| Compound | Symmetry | Functional | ε2 at 633 nm |
|---|---|---|---|
| CuYSr | P4/mbm | ML-r²SCAN | 10.4 |
| Au5Mg3 | P63/mcm | ML-r²SCAN | 11.6 |
| Al₇Zr₁₄YSi₁₆ | P4/mbm | ML-r²SCAN | 21.7 |
| Sn₆YCo₄ | I-42m | ML-r²SCAN | 20.9 |
| Ga₂ZnSc₃ | Cmcm | ML-r²SCAN | 21.7 |
| CaYCo2Zn | Imm2 | ML-r²SCAN | 19.7 |
| Sc₃S₄ | Cmmm | ML-r²SCAN | 0.3 |
| NbHfSb | Amm2 | ML-r²SCAN | 23.9 |